Estimated by a model fitted to DFT

Compound; System; Functional; Binding energy (attraction positive) for v_Sc(-3) + Cr_i(0) → v_Sc–Cr_i(-3) [eV]
C-type Sc2O3; nearest-neighbor pair of interstitial chromium and a V_Sc vacancy; surrogate HSE06; 1.26